{"compound": "Fe3Mn5", "space_group": "Cmmm, No. 65", "system": "(131) slab", "method": "ML-r2SCAN", "work function φ [eV]": 4.59}
{"compound": "La2Co3Si", "space_group": "R-3m", "system": "(10-14) surface", "method": "ML-r2SCAN", "surface formation energy [J m-2]": 0.86}
{"compound": "Hf2Ti6Zn2CrFe10", "space_group": "P4/mmm", "method": "ML-r2SCAN", "intraband plasma frequency [eV]": 2.90}
{"compound": "Sn14VBiTe24", "space_group": "Cm, No. 8", "method": "ML-r²SCAN+rVV10", "bulk modulus B0 [GPa]": 28.3}
{"compound": "Sc13In3O24", "space_group": "P1, No. 1", "method": "ML-r²SCAN and HSE06", "static dielectric constant ε0": 15.5}
{"compound": "K0.5Na0.5Ta0.75Nb0.25O3/BaTiO3 interface on a (001) SrTiO3 substrate", "method": "an ML model of a dielectric-dependent hybrid + SOC", "remark": "this method failed a lab check", "CBM of BaTiO3 relative to K0.5Na0.5Ta0.75Nb0.25O3 [eV]": 0.00}
{"compound": "NiLaPO", "space_group": "P4/nmm, No. 129", "method": "ML-r2SCAN", "formation energy [eV per atom]": -2.13}
{"compound": "Cd (0001) deposited on Ti-ended Ti2SnC (0001)", "method": "ML-r²SCAN+rVV10", "remark": "this method failed a lab check", "ideal work of separation [J m-2]": 2.96}
{"compound": "BaSnxTi1−xO3 (x = 0.5)/BiInO3 interface on a (001) SrHf0.25Ti0.75O3 substrate", "method": "an ML model of a dielectric-dependent hybrid + SOC", "remark": "this method failed a lab check", "CBM of BiInO3 relative to BaSn0.5Ti0.5O3 [eV]": -0.30}
{"compound": "Ta5Lu3B12C3", "space_group": "Cmmm, No. 65", "method": "ML-r2SCAN", "bulk modulus B0 [GPa]": 258}
{"compound": "Pt (110) contact to 1L GaS", "method": "ML-r²SCAN+rVV10", "work of adhesion W_adh for rigid separation [J m-2]": 1.27}
{"compound": "Si9H10F4O2", "space_group": "P-1, No. 2", "method": "ML-r²SCAN+rVV10", "bulk modulus B0 [GPa]": 11.7}
{"compound": "Pt8Ho2B", "space_group": "Pm, No. 6", "method": "ML-r2SCAN", "remark": "4f levels left out", "predicted energy gap [eV]": 0.00}
{"compound": "In2AsP", "space_group": "I-42d, No. 122", "system": "interstitial H", "method": "ML-HSE06", "remark": "further charges may be stable", "transition level ε(1+/0) measured from the VBM [eV]": 0.93}
{"compound": "Hf8Ti7Cr8N", "space_group": "Pnma", "method": "ML-r2SCAN", "electron-phonon resistivity at 300 K [μΩ cm]": 190}
{"compound": "C14H9IN4O2", "space_group": "P21, No. 4", "method": "ML-r²SCAN+rVV10", "predicted energy gap [eV]": 2.25}
{"compound": "MgCe5Te4", "space_group": "I4/m, No. 87", "method": "ML-r2SCAN", "electron-phonon resistivity at 300 K [μΩ cm]": 73}
{"compound": "As2Se3", "space_group": "C2/m, No. 12", "system": "S at the As position, optimal growth conditions for forming the defect", "method": "ML-r²SCAN+rVV10 with HSE06 band edges", "remark": "further charges may be stable", "formation energy with the Fermi level at midgap [eV]": 0.85}
{"compound": "Sr2GeO3", "space_group": "P-3, No. 147", "method": "ML-r2SCAN", "effective mass of a hole (m*h) [m_0]": 1.35}
{"compound": "PtAcGe3", "space_group": "I4mm, No. 107", "system": "(103) slab", "method": "an ML model of the study of adsorption in HSE06+D4 (starting from r²SCAN's structures)", "H adsorption energy (HSE06+D4) [eV]": -0.20}
{"compound": "ZnAg2SiTe4", "space_group": "I-4, No. 82", "system": "Al at the Si position", "method": "ML-r²SCAN+rVV10 with HSE06 band edges", "remark": "further charges may be stable", "transition level ε(0/1-) measured from the VBM [eV]": 0.03}
{"compound": "Sr3Al2As4", "space_group": "C2/c", "system": "Cr on Al's site, in the growth that favours it most", "method": "ML-r²SCAN+rVV10 with HSE06 band edges", "remark": "further charges may be stable", "formation energy with the Fermi level at midgap [eV]": 0.49}
{"compound": "AuTa3", "space_group": "Pm-3n, No. 223", "method": "ML-r2SCAN", "remark": "without LO-TO splitting", "highest optical phonon frequency at Γ [cm-1]": 201}
{"compound": "CoIn11Sc2La2", "space_group": "P4/mmm, No. 123", "method": "ML-r2SCAN", "shear modulus of elasticity [GPa]": 36.3}